Learned estimates of DFT results for possibly hypothetical materials:

1. PdSe2 in Ia-3d: ML-DFT (r2SCAN) (remark: without LO-TO splitting) ω_max(Γ) 234 cm^-1
2. AlAs0.75Sb0.25/In0.125Al0.75Ga0.125As0.0625P0.0625Sb0.875 on ZnTe(001): ML-HSE06 with spin–orbit coupling (remark: this method failed a lab check) ΔE_c (In0.125Al0.75Ga0.125As0.0625P0.0625Sb0.875 relative to AlAs0.75Sb0.25) 0.48 eV
3. Ti24Al4Sn3Pd in C2/c: ML-r2SCAN+rVV10 plasma frequency 1.46 eV
4. B2O3 in R-3: ML-DFT (r2SCAN) average LTC at 300 K excluding isotope scattering, from r2SCAN Boltzmann transport calculations 8.5 W/m-K
5. (1 1 0) Mg4Ag3Ga surface in P4/mmm: ML-DFT (r2SCAN) work function 4.03 eV
6. (2 1 1) VRu surface in Pm-3m: ML-DFT (r2SCAN) work function 4.14 eV
7. Re(0001) on ZrO2-ended BaZrO3(001) (cubic perovskite type): ML-r2SCAN+rVV10 with HSE06 band edges Schottky barrier height for electrons 1.56 eV
8. AgRaF6 in R-3: ML-r2SCAN+U hole eff. mass 10.5 m₀
9. Ca4Ni2RuC5 in C2: ML-DFT (PBEsol) ρ(300 K) 102 micro-ohm cm
10. amorphous Si43Ta30Al27 oxynitride with 38% N: ML-hybrid DFT (HSE06) (remark: a learned potential made the glass) estimated bandgap energy with band tails included 3.48 eV
11. AuAlGe2S6 in C2/c: ML-DFT (r2SCAN) hole eff. mass 1.52 m₀
12. BaSnGe3O9 in P-6c2, at 300 K: ML-DFT (r2SCAN) lattice thermal conductivity without isotope scattering 2.66 W/m-K